Machine-learning estimates, not calculations

monoclinic ZrO2 [P21/c], vacancy of O next to interstitial Cr; ML-HSE06; binding energy when E_F lies at the host's own trapped hole's level: -0.8 eV
zinc-blende InP, nearest-neighbor pair of Ge on the In site and Al at an In site; ML-estimated HSE06; binding energy (positive if they attract) (Fermi level at the valence band's top): -0.06 eV
Si2N2O [Cmc21], single Cu interstitial adjacent to the Cd_Si substitutional defect; ML-predicted HSE06; binding energy (positive if they attract) (Cd_Si(-2) + Cu_i(-1) → Cd_Si–Cu_i(-3)): -0.38 eV
zinc-blende GaAs [F-43m], K atom at an interstitial site paired with an extra, interstitial Li atom; estimated HSE06; binding energy (positive if they attract) (K_i(+1) + Li_i(+1) + 2 e⁻ → K_i–Li_i(0)): -0.07 eV